{"compound": "Y12Al7O17 (yttrium aluminum oxide)", "space_group": "R-3", "method": "ML-DFT-r2SCAN", "product of electrical resistivity ρ and carrier mean free path λ [×10⁻¹⁶ Ω m²]": 98}
{"compound": "intermetallic Sr10MgIn2Ag3", "space_group": "P2/c", "method": "ML-DFT-r2SCAN", "product of electrical resistivity ρ and carrier mean free path λ [×10⁻¹⁶ Ω m²]": 49.3}
{"compound": "intermetallic Ba4Ag2AuMo", "space_group": "R-3m", "method": "ML-DFT-r2SCAN", "product of electrical resistivity ρ and carrier mean free path λ [×10⁻¹⁶ Ω m²]": 27.8}
{"compound": "BaNiCuP2 (barium nickel copper phosphide)", "space_group": "I-4m2", "method": "ML-DFT-r2SCAN", "product of electrical resistivity ρ and carrier mean free path λ [×10⁻¹⁶ Ω m²]": 13.3}
{"compound": "La4ScNi", "space_group": "F-43m", "method": "ML-DFT-r2SCAN", "product of electrical resistivity ρ and carrier mean free path λ [×10⁻¹⁶ Ω m²]": 29.4}
{"compound": "Sr4Ga3Sb (strontium gallium antimonide)", "space_group": "I4/mmm", "method": "ML-DFT-r2SCAN", "product of electrical resistivity ρ and carrier mean free path λ [×10⁻¹⁶ Ω m²]": 31.1}
{"compound": "Al9Zn2Ag2Sb4 (aluminum zinc silver antimonide)", "space_group": "I-42m", "method": "ML-DFT-r2SCAN", "product of electrical resistivity ρ and carrier mean free path λ [×10⁻¹⁶ Ω m²]": 30.7}
{"compound": "Ta10Ge3Sb3", "space_group": "P-62m", "method": "ML-DFT-r2SCAN", "product of electrical resistivity ρ and carrier mean free path λ [×10⁻¹⁶ Ω m²]": 21.0}
{"compound": "La2Gd4InNiPt8", "space_group": "R-3m", "method": "ML-DFT-r2SCAN", "product of electrical resistivity ρ and carrier mean free path λ [×10⁻¹⁶ Ω m²]": 24.0}
{"compound": "Mg3Ti9Si17Ni3Ag3", "space_group": "F-43m", "method": "ML-DFT-r2SCAN", "product of electrical resistivity ρ and carrier mean free path λ [×10⁻¹⁶ Ω m²]": 31.8}
{"compound": "Sr3Al2SbO9", "space_group": "P-3m1", "method": "ML-DFT-r2SCAN", "product of electrical resistivity ρ and carrier mean free path λ [×10⁻¹⁶ Ω m²]": 49.0}
{"compound": "intermetallic Zr2VRh9", "space_group": "P4/mmm", "method": "ML-DFT-r2SCAN", "product of electrical resistivity ρ and carrier mean free path λ [×10⁻¹⁶ Ω m²]": 9.6}
{"compound": "La3SnN", "space_group": "P63/mmc", "method": "ML-r²SCAN+rVV10", "product of electrical resistivity ρ and carrier mean free path λ [×10⁻¹⁶ Ω m²]": 24.1}
{"compound": "TiMn3Al2", "space_group": "P4/mmm", "method": "ML-DFT-r2SCAN", "product of electrical resistivity ρ and carrier mean free path λ [×10⁻¹⁶ Ω m²]": 12.3}
{"compound": "intermetallic Y2Ni3Ag2", "space_group": "R-3m", "method": "ML-DFT-r2SCAN", "product of electrical resistivity ρ and carrier mean free path λ [×10⁻¹⁶ Ω m²]": 15.4}
{"compound": "Mg2Ti6Al8Ni3", "space_group": "Cm", "method": "ML-DFT-r2SCAN", "product of electrical resistivity ρ and carrier mean free path λ [×10⁻¹⁶ Ω m²]": 31.6}